Estimated by a model fitted to DFT

[ML-predicted HSE06] wurtzite ZnO, N on O's site next to Y on Zn's site: binding energy (positive if they attract) (N_O(-1) + Y_Zn(+1) → N_O–Y_Zn(0)) = 0.68 eV
[ML-predicted HSE06] anatase TiO2 [I41/amd], interstitial Li immediately neighbouring one Ga atom in place of a host Ti atom: binding energy with pair and constituents neutral = 3.2 eV
[ML-predicted HSE06] beta-Si3N4, Ba on Si's site next to Ga on N's site: pair binding energy (Ba_Si(+1) + Ga_N(+2) → Ba_Si–Ga_N(+3)) = 4.6 eV
[ML-estimated HSE06] BN [F-43m], nearest-neighbour pair of one Cr atom in an interstitial position and Sc at a site normally held by B: binding energy (positive if they attract) (Sc_B(0) + Cr_i(0) → Sc_B–Cr_i(0)) = 0.97 eV
[estimated HSE06] quartz (SiO2) [P3221], one Nb atom in place of a host Si atom directly beside a single Al atom replacing Si: binding energy (positive if they attract) (Al_Si(-1) + Nb_Si(0) → Al_Si–Nb_Si(-1)) = 0.06 eV
[ML-estimated HSE06] zinc-blende CdTe [F-43m], Si_Cd-Zr_Cd pair: reaction energy gain for Si_Cd(0) + Zr_Cd(+2) → Si_Cd–Zr_Cd(+2) = 0.32 eV
[ML-predicted HSE06] beta-Ga2O3 [C2/m], Zn-on-Ga substitution directly beside Ge at a site normally held by Ga: binding energy (positive if they attract) (Ge_Ga(+1) + Zn_Ga(+1) → Ge_Ga–Zn_Ga(+2)) = -0.19 eV
[ML-predicted HSE06] bulk 2H-WSe2, P_Se-Zn_W complex: complex binding energy, P_Se(-1) + Zn_W(-2) → P_Se–Zn_W(-3) = -0.85 eV
[ML-HSE06] bixbyite In2O3 [Ia-3], Na_i defect and one Be atom in place of a host In atom on neighbouring sites: neutral complex dissociation energy = 2.42 eV
[surrogate HSE06] tetragonal SrTiO3, In_Sr-Na_Sr pair: pair binding energy for a Fermi level at the host's own trapped hole's level = -0.06 eV
[surrogate HSE06] C [Fd-3m], Lu_C-S_C pair: fixed-charge binding energy (q = +2) = 1.8 eV
[ML-predicted HSE06] C-type Sc2O3, H_i-K_i pair: binding energy (positive if they attract) (H_i(-1) + K_i(+1) → H_i–K_i(0)) = 0.54 eV
[estimated HSE06] monoclinic ZrO2 [P21/c], interstitial Cl atom paired with substitutional W on the Zr site at nearest-neighbour distance: energy gain upon W_Zr(+1) + Cl_i(0) → W_Zr–Cl_i(+1) = 0.46 eV
[ML-predicted HSE06] crystalline InGaZnO4, with Ga and Zn ordered in rows, phosphorus atom occupying an indium site beside beryllium in place of one zinc atom: binding energy for all-neutral constituents = 0.19 eV
[ML-predicted HSE06] zinc-blende BAs, nearest-neighbour pair of a single Fe interstitial and Ag at a site normally held by B: binding energy evaluated at mid-gap = 1.58 eV
[ML-predicted HSE06] sinoite (Si2N2O), boron replacing a silicon atom next to a copper interstitial: neutral complex dissociation energy = 5.37 eV
[surrogate HSE06] zinc-blende GaP [F-43m], nearest-neighbour configuration of Be occupying one Ga site and Zr substituting for Ga: neutral-state association energy = 2.27 eV
[surrogate HSE06] silicon, Br on Si's site next to Se on Si's site: binding energy (positive if they attract) (Br_Si(0) + Se_Si(0) → Br_Si–Se_Si(0)) = 1.93 eV
[ML-HSE06] bulk 2H-MoS2, As on S's site next to a vacancy of S: complex binding energy, As_S(0) + v_S(0) + h⁺ → As_S–v_S(+1) = 0.41 eV
[ML-estimated HSE06] wurtzite GaN, Ti atom occupying a Ga site next to Zn replacing a Ga atom: complex binding energy with E_F at mid-gap = 0.62 eV
[ML-predicted HSE06] zinc-blende InP [F-43m], Al on In's site next to Be on In's site: binding energy (positive if they attract) (between neutral defects) = -0.06 eV
[ML-estimated HSE06] zinc-blende SiGe, complex of hydrogen substituting for germanium and phosphorus replacing a silicon atom, an ordered alloy: binding energy (positive if they attract) (between neutral defects) = 1.68 eV
[ML-estimated HSE06] wurtzite AlN [P63mc], first-neighbour pair formed by Si on the N sublattice and Zr on the Al sublattice: E_B (neutral) = 3.07 eV
[ML-estimated HSE06] zinc-blende GaAs, complex of Br on the As site and a C interstitial: binding energy (Fermi level at mid-gap) = 0.8 eV
[ML-predicted HSE06] C-type Y2O3, single Na interstitial in the first coordination shell of a single As atom replacing Y: charge-conserving binding energy for As_Y(0) + Na_i(+1) → As_Y–Na_i(+1) = 0.53 eV
[surrogate HSE06] CuAu-I ordered InGaAs2, Ta on the In sublattice in the first coordination shell of substitutional Ba on the In site, an ordered alloy: neutral binding energy = 0.96 eV
[ML-HSE06] polar orthorhombic HfO2 [Pca21], Si_O substitution next to interstitial Ni: E_B (neutral) = 1.59 eV
[surrogate HSE06] germanium, Ag_Ge substitutional defect as a nearest neighbour of B on the Ge sublattice: binding energy (positive if they attract) (Ag_Ge(0) + B_Ge(-1) → Ag_Ge–B_Ge(-1)) = 0.14 eV
[estimated HSE06] hafnon (HfSiO4), Ta on Si's site next to interstitial H: Fermi-level-dependent binding energy at mid-gap = -0.25 eV
[ML-estimated HSE06] rhombohedral LaAlO3, In_La substitutional defect adjacent to substitutional Sc on the La site: neutral binding energy = 0.06 eV
[ML-HSE06] quartz-type GeO2, Mn substituting for Ge paired with substitutional N on the O sublattice: fixed-charge binding energy for Mn_Ge(0) + N_O(-1) → Mn_Ge–N_O(-1) = 0.27 eV
[ML-estimated HSE06] HfZrO4 [Pc], C on Zr's site next to Ti on Hf's site, an ordered alloy: binding energy evaluated at mid-gap = 0.57 eV